# Output of a DFT surrogate for real and hypothetical materials

Task: estimate the ML-DFT-r2SCAN result for cubic Tl3ScF6 [Fm-3m, #225].
Answer: mean electron effective mass 0.65 m_e

Task: estimate the ML-DFT-r2SCAN result for rhombohedral RbNaGa2H8 [R-3, #148].
Answer: mean electron effective mass 0.61 m_e

Q: What does ML-r2SCAN+rVV10 give for monoclinic C12H16N4Li [C2/c, #15]?
A: The mean electron effective mass is 6.4 m_e.

Q: What does ML-r2SCAN+rVV10 give for triclinic Cs6S2I5 [P-1, #2]?
A: The mean electron effective mass is 5.9 m_e.